Within ML-r2SCAN+rVV10, LiMo₂O₆ (R3, no. 146) is found to have a compression modulus of 112 GPa.
Within ML-HSE06+SOC, the interface of ZnTe₀.₂₅Se₀.₇₅ with In₀.₈₇₅Ga₀.₁₂₅As₀.₆₈₇₅P₀.₃₁₂₅, strained to InP (001) (remark: this method failed a lab check) is found to have a valence band lineup (ZnSe₀.₇₅Te₀.₂₅ measured from In₀.₈₇₅Ga₀.₁₂₅As₀.₆₈₇₅P₀.₃₁₂₅) of -0.40 eV.
Within an ML model of the study of a defect (r2SCAN, against HSE06's band edges, with one trapped carrier's self-interaction removed), interstitial H in AlPO4 (P2/c) (remark: further charges may be stable) is found to have a defect formation energy (DFE) with EF at the center of the band gap, under defect-favoring growth conditions of 1.90 eV.
Within ML-HSE06, the CsBaFe₃F₁₂(2 2 1̄) surface (C2/c, no. 15) (from the bulk band edges) is found to have an E_vac − E_VBM of 9.71 eV.
Within ML-HSE06, amorphous Ta66Ti34 oxide (remark: a learned potential made the glass) is found to have a predicted bandgap with tail states of 4.20 eV.
Within ML-r2SCAN+rVV10, R-3m NaHoS2(10-14) on F-43m InAs(100) (remark: this method failed a lab check) is found to have an ideal work of separation (W_sep) of 0.70 J m⁻².
a MoSi₂(110) contact to PtS₂ monolayer was studied in ML-r2SCAN+rVV10, where its unrelaxed separation energy per unit area equals 1.28 J m⁻².
Within ML-HSE06+SOC, the interface of Cd₀.₃₁₂₅Zn₀.₆₈₇₅S with Sn₀.₁₂₅Ge₀.₈₇₅, strained to InP (001) (remark: this method failed a lab check) is found to have a conduction band lineup (Ge₀.₈₇₅Sn₀.₁₂₅ measured from Zn₀.₆₈₇₅Cd₀.₃₁₂₅S) of -0.28 eV.
Within ML-r2SCAN, Pd as a dilute alloying solute in manganese (Pm3̄n, no. 223) is found to have a solution energy E_sol (elemental solute reference) of -0.66 eV.
PdZrS (P2₁3, no. 198) was studied in ML-HSE06, on the structure from r2SCAN+rVV10, where its ion-clamped dielectric constant from the HSE06 hybrid functional equals 19.8.
Within ML-RPBE, the TiPdC₂(101̄4) surface (R3̄m, no. 166) is found to have an Ead of N using RPBE of -0.20 eV.
BaCu₂S₂(001) covered by SrTiN₂(001) was studied in ML-r2SCAN+rVV10 (remark: this method failed a lab check), where its ideal work of separation (W_sep) equals 1.37 J m⁻².
Within ML-r2SCAN+rVV10, the Rb₆Sc₂URe₆S₁₉(123̄0) surface (P3, no. 143) is found to have an E_surf of 0.51 J m⁻².
Within ML-r2SCAN+rVV10, the (131) surface of Tl2Pd3O4 (Fmmm) is found to have an E_vac − E_VBM of 4.89 eV.
Within an ML model of a dielectric-dependent hybrid+SOC, the interface of β-In₀.₂₅Al₀.₇₅GaO₃ with β-Ga₀.₅Al₁.₅O₃, strained to β-Ga₂O₃ (001) (remark: this method failed a lab check) is found to have a conduction band lineup (β-Al₁.₅Ga₀.₅O₃ measured from β-Al₀.₇₅In₀.₂₅GaO₃) of 0.82 eV.
Within ML-r2SCAN, Hf₄IrCd (P4/mmm, no. 123) is found to have a bare plasma frequency ωpl of 3.63 eV.
TaTi19Cr6FeO51 (Fdd2) (at 300 K) was studied in ML-r2SCAN+U, where its isotopically pure lattice thermal conductivity equals 7.8 W m⁻¹ K⁻¹.
Ti₄Ga₄B₃C₃N₂ (Amm2, no. 38) was studied in ML-r2SCAN, where its E_form equals -0.78 eV per atom.
Within ML-r2SCAN+rVV10, the Ra₂As₂S₆(0001) surface (P3̄m1, no. 164) is found to have an E_surf of 0.25 J m⁻².
O vacancy in LuTaO4 (I41/a) was studied in ML-DD-RSH-CAM (remark: further charges may be stable), where its donor level (0/+) above Ev equals 5.00 eV.
the SrFeIO₆(2 1 2) surface (P1̄, no. 2) (from the bulk band edges) was studied in ML-r2SCAN, where its E_vac − E_VBM equals 6.72 eV.
Ca₃Co₆Si₂Ge₄ (I4/mmm, no. 139) was studied in ML-r2SCAN, where its compression modulus equals 88 GPa.
Within ML-r2SCAN with HSE06 band edges, a P-on-Cu antisite defect (P_Cu) in Cu₁₆B₁₅PS₃₂ (P4̄, no. 81) (in the growth that favours it most) (remark: further charges may be stable) is found to have an E_form (EF at midgap) of 3.47 eV.
Within ML-r2SCAN, NaLi₆V₈B₁₈F₂ (P3m1, no. 156) is found to have a predicted VBM–CBM gap of 0.00 eV.